The numbers that follow are not calculations or measurements: all are machine-learned estimates of what the specified method would give. Some random noise has been added.

The table lists the ML-predicted HSE06 neutral-pair binding energy for a vacant N site and the Cr-on-B substitution side by side in BN (P63/mmc) as about 3.1 eV.
The value we adopt for the ML-predicted HSE06 binding energy (neutral pair relative to its separate neutral parts, positive if bound) of a complex of an extra C atom between lattice sites and the Ni-on-Al substitution at nearest-neighbour separation in zinc-blende AlAs is 1.63 eV.
Evaluating the pairwise binding energy for a pair of adjacent defects in Y2O3 (Ia-3) comprising Ag substituting for Y and the N interstitial (remark: all defects neutral) with ML-predicted HSE06 gives 1.8 eV.
System: a single Cu interstitial immediately neighbouring the Nb-on-Si substitution in Si2N2O (Cmc21); functional: ML-predicted HSE06; pair binding energy (energy of the isolated neutral defects minus that of the neutral pair): 1.0 eV.
The value we adopt for the ML-predicted HSE06 neutral-state binding energy of the Cu_i defect in the first coordination shell of Se substituting for O in ZrSiO4 (I41/amd) is 0.4 eV.
System: a single Hf interstitial as a nearest neighbour of one O atom in place of a host As atom in In0.5Ga0.5As, with In and Ga in alternate (001) planes (the real alloy is mostly random) (remark: all defects neutral); functional: ML-predicted HSE06; pairwise binding energy: about 1.8 eV.
According to ML-predicted HSE06, the binding energy (cost of moving the two defects far apart, all species neutral) for Sr on the Si sublattice immediately neighbouring substitutional N on the C site in 3C-SiC equals 3.0 eV.
For InGaAs2 containing Br substituting for As and a single Bi atom replacing Ga as nearest neighbours, we find the ML-predicted HSE06 pair binding strength (energy by which the neutral pair lies below its separate neutral constituents) to be about 1.4 eV.
The ML-predicted HSE06 number for the defect binding energy (pair and separate parts all uncharged, positive means bound) of a complex of interstitial N and Au substituting for La at nearest-neighbour separation in LaAlO3 (R-3c) is 1.6 eV.
The ML-predicted HSE06 data give the binding energy for Se substituting for F as a nearest neighbour of the Ba_Ca substitutional defect in fluorite CaF2 (remark: all defects neutral) as about -0.6 eV.
